Estimates, from a fitted model

Columns: ML-estimated fundamental gap [electron-volts]; ML-estimated Debye temperature θ_D [kelvin]; ML-estimated thermal conductivity [W/mK]
NaY(PS3)2, 2.85, 260, 1.15
Ti0.25Sn0.75S2 (P-3m1), 1.40, 265, 1.85
RbYSiO4, 6.70, 441, 2.15
BeH₄I₃N₂F₃, 3.52, 167, 1.13
La2Ag2O2Se0.75Te0.25S, 2.26, 263, 1.20
sodium tetrachloromercurate, 4.01, 167, 0.73
Ca₂Mg₂Sb₂Te, 1.29, 264, 1.78
Zr₃Zn₂Se₈, 1.07, 237, 1.41
Cs3IW3O13, 3.54, 221, 0.91
Y₂S₂.₇Se₀.₃O₁₂, 6.03, 368, 2.51
Li2.92Na0.08O4P, 8.00, 650, 3.04
tetragonal Ag₂BeGeSe₂.₄S₁.₆ (I4̄), 2.28, 237, 0.53
monoclinic SnTeRu (P2₁/c), 0.33, 310, 5.8
KScSe₁.₄S₀.₆, 2.55, 295, 2.41
K₂HgS₆P₂, 2.72, 185, 0.80
Zr₀.₉Sc₀.₁O₁.₉₀₀₉, 5.34, 574, 3.44